Throughout this document, values are a machine-learned model's estimates of what the named functional would produce, not calculations or measurements. Some random noise has been added.

At the estimated DFT-r2SCAN level, the segregation energy per atom (most stable interface position minus a position inside the semiconductor) for C on a host lattice site at the buried interface of Li-covered SiGe(110) (remark: an idealized interface) is -0.8 eV.
Our estimated DFT-HSE06 estimate of the association energy (neutral pair from neutral constituents, energy cost of separating the pair) for the Mo–Ti complex (Mo_{Zn}–Ti_{i}) in wurtzite ZnO (P6_3mc, no. 186) is 0.3 eV.
In the case of a complex of a tin dopant on a tungsten site and interstitial ruthenium in 2H-WS₂, the association energy (energy cost of separating the pair) for neutral pair from neutral constituents from estimated DFT-HSE06 is 1.7 eV.
Modelling a layer of Au(111) on a substrate of Ti-terminated TiB2(0001) with an amount of S equivalent to 1.00 ML sandwiched between them (remark: this method has passed no lab check, and failed one on pairs that react) with estimated r²SCAN+rVV10, one finds that the relaxed interfacial work of separation is about 1.09 J m-2.
The estimated DFT-r2SCAN functional places the interfacial segregation energy for substitutional Bi on the Si site at the interface that Si(001) forms with a-Ta0.6Si0.4O2.3 (remark: an idealized interface; a learned potential made the glass) at -0.3 eV.
Evaluating the binding energy (positive if they attract) (between neutral defects) for a defect pair of O-site Si and Ce-site Mo (Si_{O}–Mo_{Ce}) in ceria (CeO₂) (Fm3̄m, no. 225) with estimated DFT-HSE06 gives 1.0 eV.
For Fe on In's site next to interstitial Sc in CuAu-I ordered InGaAs2 (P-4m2, an ordered alloy), estimated DFT-HSE06 gives the complex binding energy (energy cost of separating the pair) for neutral pair from neutral constituents as about 0.9 eV.
The pair binding energy for neutral defects (energy released on pairing) for O_Ge-Pt_i in zinc-blende Si0.5Ge0.5 (F-43m, ordered alloy phase), according to estimated DFT-HSE06, is 2.39 eV.
For a system consisting of an interface between NbAl3 and Si(001) containing interstitial Cu (remark: an idealized interface), the estimated DFT-r2SCAN solute segregation energy (energy with the dopant at its preferred interface site less that with it in the semiconductor) is -0.6 eV.
For the binding energy for neutral pair from neutral constituents (energy cost of separating the pair) for a Li–S defect pair (Li_i–S_Si) in silicon, the estimated DFT-HSE06 value is 0.89 eV.
For one Cl atom in an interstitial position held at the S4V complex in diamond-cubic Ge (Fd-3m) (remark: all defects neutral), we find the estimated DFT-HSE06 binding energy of the added interstitial to be 2.4 eV.
Entry for scandium in an interstitial position adjacent to fluorine in an interstitial position (Sc(i)–F(i)) in zinc-blende SiGe (ordered alloy): estimated DFT-HSE06 binding energy E_b for neutral defects (energy cost of separating the pair) = 1.2 eV.
If estimated DFT-HSE06 is used for Ag(Zn)–S(i) in cubic ZnS, the resulting binding energy (positive if they attract) (between neutral defects) is 0.86 eV.
In the estimated DFT-HSE06 description of the complex formed by the Ru interstitial and the S interstitial (Ru_i–S_i) in monoclinic ZrO2 (#14), the binding energy for neutral pair from neutral constituents (positive = bound) is about 3.1 eV.
The estimated DFT-HSE06 binding energy of the complex for neutral pair from neutral constituents (> 0 is attractive) for a germanium–sodium defect pair (Ge(In)–Na(i)) in ZnGaInO4 (P2/m, ordered arrangement of the alloy atoms) is 0.28 eV.
Turning to a substitutional Mg atom in the interfacial region of Y5Ge3/Si(111) (remark: an idealized interface), the estimated DFT-r2SCAN interfacial segregation energy (energy at the preferred interface site, taking the semiconductor interior as zero) amounts to about -2.26 eV.
In estimated DFT-r2SCAN, the relaxed separation work associated with an interface holding Al at 0.60 monolayer coverage between TiN(001) and MoSi2(001) (remark: not checked against measurements) is about 0.6 J m-2.
